Predictions of a model fitted to DFT for known or invented materials.

HfZrZn2Al [Amm2] / ML-r²SCAN / resistivity–mean free path product along the worst axis 27.1 ×10⁻¹⁶ Ω m²
Na2Sc2In10P [Pmmm] / ML-r²SCAN / resistivity–mean free path product along the worst axis 25.8 ×10⁻¹⁶ Ω m²
Fe2As3 [R-3c, No. 167] / ML-r²SCAN / resistivity–mean free path product along the worst axis 114 ×10⁻¹⁶ Ω m²
SrMg11Ge2Pt [R-3m, No. 166] / ML-r²SCAN / resistivity–mean free path product along the worst axis 31.7 ×10⁻¹⁶ Ω m²
Y4MgSb5 [I4/m, No. 87] / ML-r²SCAN+rVV10 / resistivity–mean free path product along the worst axis 48.5 ×10⁻¹⁶ Ω m²
Y3CoAl3Sn2 [Amm2, No. 38] / ML-r²SCAN / resistivity–mean free path product along the worst axis 37.9 ×10⁻¹⁶ Ω m²
EuAlCoAu4Se2O3 [P-3m1, No. 164] / ML-r²SCAN / resistivity–mean free path product along the worst axis 191 ×10⁻¹⁶ Ω m²
Y5Rh2Ag [I4/mcm, No. 140] / ML-r²SCAN / resistivity–mean free path product along the worst axis 29.2 ×10⁻¹⁶ Ω m²